Estimates, from a fitted model

Columns: ML-estimated band gap [eV]; ML-estimated atomic volume Ω [Å³/atom]; ML-estimated formation enthalpy [eV/atom]; ML-estimated thermal conductivity [W/mK]; ML-estimated bulk modulus K [GPa]
CaAl1.8Ir0.2S4, 3.46 22.0 -1.60 1.85 47.9
Ge2LaPrSe5, 1.10 25.4 -1.35 0.57 55
Na7SbSe6, 1.98 25.9 -1.03 0.73 22.3
Mo0.92S0.08O2, 1.30 12.06 -1.96 7.6 163
Sr2GdNbO6, 3.98 14.25 -3.37 2.25 140
KSnAs0.9Se0.1S5, 2.17 26.2 -0.58 0.90 18.7
Rb2SrB4S8, 3.26 24.6 -1.05 1.24 17.9
Ge0.62Sn0.38Se, 0.96 24.5 -0.37 0.91 36.2
CdS0.79Se0.21, 2.22 25.6 -0.77 5.6 59
Sb0.9W0.1O2 (space group C2/c), 3.25 13.70 -1.58 2.63 70
AsH3S3O, 3.07 16.61 -0.40 1.71 12.6
Zn3Ag2Te4, 1.65 27.3 -0.41 1.21 43.0
RbVAg2Se4, 1.24 27.5 -0.61 0.454 22.3
CdTe2RuO8, 1.89 12.82 -1.22 2.04 84
Fe0.89Ba0.11Se, 0.63 20.7 -0.60 1.35 37.2
Mg2ZnO3, 5.42 9.59 -2.67 6.9 158
Ga0.6Cu0.5Se3.4, 1.37 25.1 -0.32 1.71 26.7
Cs2SrZnTe4 (space group I-42m), 1.35 39.4 -1.14 0.55 17.7
Na3MoN3, 2.14 15.25 -0.47 4.07 49.5
CuSb(PTe3)2, 0.75 29.3 -0.06 1.10 28.3
La3ZnInS7, 2.82 23.7 -1.87 0.97 57
Rb2PtBr6, 1.81 31.6 -1.19 0.65 13.9
Cu2CdSnTe3Se, 0.78 28.0 -0.31 1.62 51
Al2Ge2H4O9, 6.10 10.23 -2.10 5.1 62
SrBr0.05Cl1.95, 7.43 28.1 -2.87 1.73 35.1
KMn3BeAs3, 0.98 20.9 -0.46 3.80 39.5
La0.03Sm2.97FeO6, 2.81 14.09 -3.27 2.85 148
RbGa0.95Cr0.05S2, 2.58 26.9 -1.24 1.40 30.3
Na2HgSe2, 1.78 25.5 -0.85 0.79 27.7
Mg2InAgS4, 2.81 23.4 -1.09 1.84 57
LiBi3BaS6, 1.03 25.5 -0.87 0.55 40.0
Sm0.99Gd0.01ZnAsO, 1.90 17.95 -1.98 2.92 87